Estimates from a network trained on simulations for real and hypothetical materials (not calculations):

Mg<sub>2</sub>Pd<sub>2</sub>In [P4/mmm] was studied in ML-r²SCAN, where its absorption cross section per unit volume of a small sphere in water from 700 to 1350 nm equals 2.92 μm²/μm³.

La<sub>3</sub>Cr<sub>4</sub>Sn<sub>13</sub> [Pm-3n] was studied in ML-r²SCAN, where its absorption cross section per unit volume of a small sphere in water from 700 to 1350 nm equals 3.58 μm²/μm³.

Ni<sub>8</sub>AlSi<sub>2</sub> [C2/m] was studied in ML-r²SCAN, where its absorption cross section per unit volume of a small sphere in water from 700 to 1350 nm equals 4.92 μm²/μm³.

Within ML-r²SCAN, Li<sub>3</sub>MgAg<sub>6</sub> [P2<sub>1</sub>/m] is found to have an absorption cross section per unit volume of a small sphere in water from 700 to 1350 nm of 1.27 μm²/μm³.